Surrogate-model predictions

At the estimated HSE06 level, Mn on the Al site paired with Y on the Al site in wurtzite AlN shows a binding energy of the complex formed via Mn_Al(-1) + Y_Al(0) → Mn_Al–Y_Al(-1) of 0.06 eV.

At the ML-estimated HSE06 level, Be on Ge's site next to Ga on Ge's site in diamond-cubic Ge (Fd-3m) shows a complex binding energy, Be_Ge(-2) + Ga_Ge(-1) + h⁺ → Be_Ge–Ga_Ge(-2) of -0.43 eV.

According to ML-estimated HSE06, the nearest-neighbour configuration of the Cu_i defect and the Cu interstitial in α-quartz SiO2 has a stabilization energy of the pair in Cu_i(+1) + Cu_i(+2) → Cu_i–Cu_i(+3) of -1.39 eV.

At the surrogate HSE06 level, C on O's site next to S on O's site in theta-Al2O3 (C2/m) shows a binding energy when E_F lies at mid-gap of 0.89 eV.

According to estimated HSE06, the Cd_Zr-La_Zr complex in monoclinic ZrO2 has a binding energy for E_F pinned at mid-gap of -0.15 eV.

According to estimated HSE06, Ta on Hf's site next to Ti on Hf's site in m-HfO2 has an association energy for Ta_Hf(+1) + Ti_Hf(-1) → Ta_Hf–Ti_Hf(0) of 0.34 eV.

At the ML-predicted HSE06 level, one Au atom in place of a host C atom and As at a site normally held by Si side by side in 4H-SiC (P63mc) shows a binding energy of the -2 complex of 2.11 eV.

According to ML-predicted HSE06, the Au_Si-Co_i pair in silicon has a binding energy (positive if they attract) (Fermi level at the valence band's top) of 0.46 eV.